orthorhombic MgSeO$_{3}$ in Pnma, No. 62, Li$_{\mathrm{Mg}}$ defect, in the growth that favours it most by ML-r²SCAN with HSE06 band edges (remark: further charges may be stable) -> E$_{form}$ (E$_{F}$ at midgap) -0.46 eV
ReB$_{2}$ deposited on CdSe(10-10) by ML-r2SCAN meta-GGA -> interface energy 2.49 J m⁻²
orthorhombic GdAlGa$_{3}$BiO$_{10}$ in Pnn2, No. 34 by ML-r2SCAN meta-GGA -> high-frequency dielectric constant 4.55
amorphous Sc0.6Hf0.4O1.46N0.16 on monolayer WS2 by ML-r²SCAN with hybrid band edges (remark: a learned potential made the glass; this method failed a lab check) -> CBO (insulator minus the semiconductor) 2.10 eV
a-Zr$_{25.3}$Ti$_{8}$O$_{66.7}$ by ML-r²SCAN+rVV10 (remark: a learned potential made the glass) -> gravimetric density 5.18 g cm⁻³
monoclinic Si$_{2}$Se$_{3}$S in Cm, No. 8, F$_{\mathrm{S}}$ defect by ML-HSE06 hybrid DFT (remark: further charges may be stable) -> transition level ε(0/1-) measured from the VBM 2.01 eV
Sb(0001)–spinel-type MgAl$_{2}$O$_{4}$(001) interface by ML-r²SCAN+rVV10 with HSE06 band edges -> electron Schottky barrier 3.76 eV
trigonal TaMoCN(0001) slab in P3m1, No. 156 by ML-r2SCAN meta-GGA -> surface energy σ 2.88 J m⁻²
triclinic Mg$_{4}$Si$_{3}$O$_{10}$ in P1, No. 1 by ML-HSE06 hybrid DFT -> estimated energy gap 6.30 eV
orthorhombic Ni$_{3}$CuGa in Pnma, No. 62 by ML-r2SCAN meta-GGA -> elastic shear modulus 71 GPa
orthorhombic La$_{2}$PbZn$_{3}$ in Pmm2, No. 25 by ML-r2SCAN meta-GGA -> ΔE$_{f}$ -0.50 eV per atom
orthorhombic SbO(PO$_{4}$) in Pnma, No. 62, (210) surface by ML-r2SCAN meta-GGA -> E$_{vac}$ − E$_{VBM}$ 8.13 eV